Pd<sub>2</sub>V(SO<sub>4</sub>)F<sub>3</sub> (P-1) by ML-r2SCAN+U and HSE06 -> reflectance R (hν < E<sub>g</sub>) 0.116